Task: estimate the ML-r²SCAN shifted to the HSE06 gap result for Ba16Zr3Ti12MoO48 (space group Cm).
Answer: predicted absorption onset relative to the band gap 1.022 eV

Q: What does ML-r²SCAN shifted to the HSE06 gap give for MgBi2ZrO6 (space group P-6)?
A: The predicted absorption onset relative to the band gap is 0.274 eV.

Q: What does ML-r²SCAN+rVV10 shifted to the HSE06 gap give for LiRhCl4 (space group P2/m)?
A: The predicted absorption onset relative to the band gap is 0.243 eV.

Task: estimate the ML-r²SCAN+rVV10 shifted to the HSE06 gap result for RbNa2BiCl6 (space group R3).
Answer: predicted absorption onset relative to the band gap 0.048 eV

Task: estimate the ML-r²SCAN+rVV10 shifted to the HSE06 gap result for Cs3BAs2 (space group C2/c).
Answer: predicted absorption onset relative to the band gap 0.341 eV

Task: estimate the ML-r²SCAN shifted to the HSE06 gap+SOC result for Tl2U3O8(BrO3)4 (space group P-1).
Answer: predicted absorption onset relative to the band gap 0.060 eV

Task: estimate the ML-r²SCAN shifted to the HSE06 gap result for Hf4Ge3CO16 (space group I4_1/amd).
Answer: predicted absorption onset relative to the band gap 0.394 eV

Q: What does ML-r²SCAN+U shifted to the HSE06 gap give for TlNiF3 (space group P63/mmc)?
A: The predicted absorption onset relative to the band gap is 0.124 eV.

Task: estimate the ML-r²SCAN shifted to the HSE06 gap result for Ag3ScSe3 (space group R-3).
Answer: predicted absorption onset relative to the band gap 0.121 eV

Task: estimate the ML-r²SCAN+rVV10 shifted to the HSE06 gap result for Rb12CuAu3IF9 (space group Cmmm).
Answer: predicted absorption onset relative to the band gap 0.310 eV

Task: estimate the ML-r²SCAN shifted to the HSE06 gap result for BaAl2Si2O8 (space group C2/c).
Answer: predicted absorption onset relative to the band gap 0.982 eV

Task: estimate the ML-r²SCAN+rVV10 shifted to the HSE06 gap result for Fr2SCl6 (space group Fm-3m).
Answer: predicted absorption onset relative to the band gap 0.169 eV